Within ML-r²SCAN+rVV10 with HSE06 band edges, the monoclinic HfO2(11-1)/LaRhO3(100) interface, coincidence cell 2 is found to have a valence offset (film less substrate) of -1.34 eV.
Within ML-DD-RSH-CAM, an Al-on-Mg substitution in ordered Mg0.8Cd0.2O (I-4m2, #119) (remark: further charges may be stable) is found to have a transition level above valence band (0/-1) of 5.80 eV.
Within ML-r2SCAN, AuMnPd2 (Fm-3m, #225) is found to have a resistivity at 300 K of 6.3 μΩ cm.
amorphous 65In2O3·35Nb2O5 was studied in ML-r²SCAN+rVV10 (remark: a learned potential made the glass), where its formation energy equals -2.26 eV/atom.